{"formula": "PdCu₃/GaAs(100) Schottky contact", "xc": "ML-r2SCAN with HSE06 band edges", "remark": "this method failed a lab check", "n-type SBH [eV]": 0.7}
{"formula": "Nb3In on Si(001)", "xc": "ML-r2SCAN with HSE06 band edges", "remark": "this method failed a lab check", "n-type SBH [eV]": 0.3}
{"formula": "Zr5Pb3 on Si(001), with segregated Te", "xc": "ML-r2SCAN with HSE06 band edges", "remark": "this method failed a lab check", "n-type SBH [eV]": 0.3}
{"formula": "WIr₃/Si(111) Schottky contact, with interfacial S", "xc": "ML-r2SCAN with HSE06 band edges", "remark": "this method failed a lab check", "n-type SBH [eV]": 0.5}
{"formula": "WIr/SiGe(110) Schottky contact", "xc": "ML-r2SCAN with HSE06 band edges", "remark": "this method failed a lab check", "n-type SBH [eV]": 0.7}
{"formula": "La5Si3 on 3C-SiC(001)", "xc": "ML-r2SCAN with HSE06 band edges", "remark": "this method failed a lab check", "n-type SBH [eV]": 0.4}
{"formula": "LaSi/4H-SiC(0001) Schottky contact", "xc": "ML-r2SCAN with HSE06 band edges", "remark": "this method failed a lab check", "n-type SBH [eV]": 1.0}
{"formula": "Y₃Si₅/AlGaN₂(10-10) Schottky contact", "xc": "ML-r2SCAN with HSE06 band edges", "remark": "this method failed a lab check", "n-type SBH [eV]": 1.5}
{"formula": "NiP/InGaP₂(110) Schottky contact", "xc": "ML-r2SCAN with HSE06 band edges", "remark": "this method failed a lab check", "n-type SBH [eV]": 0.9}
{"formula": "NbCr2 on InAlP2(001)", "xc": "ML-r2SCAN with HSE06 band edges", "remark": "this method failed a lab check", "n-type SBH [eV]": 1.0}
{"formula": "ScGe/ZnSe(001) Schottky contact", "xc": "ML-r2SCAN with HSE06 band edges", "remark": "this method failed a lab check", "n-type SBH [eV]": 0.7}
{"formula": "AuIn₂/4H-SiC(000-1) Schottky contact", "xc": "ML-r2SCAN with HSE06 band edges", "remark": "this method failed a lab check", "n-type SBH [eV]": 2.3}
{"formula": "HfH₂/Ge(100) Schottky contact", "xc": "ML-r2SCAN with HSE06 band edges", "remark": "this method failed a lab check", "n-type SBH [eV]": 0.4}
{"formula": "MoNi₃/AlN(0001) Schottky contact", "xc": "ML-r2SCAN with HSE06 band edges", "remark": "this method failed a lab check", "n-type SBH [eV]": 2.7}
{"formula": "Pd₃Sn/CdS(0001) Schottky contact", "xc": "ML-r2SCAN with HSE06 band edges", "remark": "this method failed a lab check", "n-type SBH [eV]": 0.4}
{"formula": "Cr₃Ga/GaN(0001) Schottky contact", "xc": "ML-r2SCAN with HSE06 band edges", "remark": "this method failed a lab check", "n-type SBH [eV]": 0.7}